Values estimated by a neural network for known or invented materials (not calculations)

barium technetium oxide (BaTc<sub>2</sub>O<sub>8</sub>) [C2/m], evaluated at temperature T = 300 K / ML-r²SCAN / κ<sub>lat</sub> 0.81 W/(m·K)